Learned estimates of DFT results (not simulated directly)

[ML-HSE06 hybrid DFT] orthorhombic C2 N2 Te1 [Cmmm, no. 65]: estimated band-gap energy = 1.03 eV
[ML-HSE06 hybrid DFT] monoclinic F10 K4 Mo2 O5 Si1 [P2_1, no. 4]: estimated band-gap energy = 4.86 eV
[ML-HSE06 hybrid DFT] rhombohedral Mo1 N4 W1 Zn1 [R3m, no. 160]: estimated band-gap energy = 1.25 eV
[ML-HSE06 hybrid DFT] orthorhombic Al2 La1 N4 Ni1 [Cmcm, no. 63]: estimated band-gap energy = 0.17 eV
[ML-HSE06 hybrid DFT] Yb3Po4 [C2/m]: estimated band-gap energy = 0.00 eV
[ML-HSE06 hybrid DFT] orthorhombic Ag1 Ba2 In1 Se14 Ti4 [Cmmm, no. 65]: estimated band-gap energy = 0.24 eV
[ML-HSE06 hybrid DFT] trigonal Ag1 In3 La6 Se14 [P3, no. 143]: estimated band-gap energy = 2.36 eV
[ML-HSE06 hybrid DFT] monoclinic Cl1 H11 N2 Se2 Si11 [P2_1, no. 4]: estimated band-gap energy = 3.10 eV
[ML-HSE06 hybrid DFT] orthorhombic Ba2 Bi3 F11 Hf1 O3 [Ima2, no. 46]: estimated band-gap energy = 5.04 eV
[ML-HSE06 hybrid DFT] trigonal Bi1 O6 Pt1 Sr1 [P312, no. 149]: estimated band-gap energy = 0.10 eV
[ML-HSE06 hybrid DFT] rhombohedral Cd1 S4 Se3 Zr3 [R-3, no. 148]: estimated band-gap energy = 1.54 eV
[ML-DD-r2SCANH with spin-orbit coupling] rhombohedral Ga4 Hf1 O24 Sr8 Te2 Ti1 [R-3m, no. 166]: estimated band-gap energy = 4.76 eV
[ML-HSE06 hybrid DFT] monoclinic Si6H5C6NCl2 [C2/c, no. 15]: estimated band-gap energy = 4.19 eV
[ML-DD-RSH-CAM with spin-orbit coupling] cubic F6 Mn1 Te1 [Fm-3m, no. 225]: estimated band-gap energy = 6.64 eV
[ML-HSE06 hybrid DFT] orthorhombic Al1 Rh1 Si1 [Amm2, no. 38]: estimated band-gap energy = 0.00 eV
[ML-HSE06 hybrid DFT] orthorhombic aluminium oxyfluoride [Pnma, no. 62]: estimated band-gap energy = 7.33 eV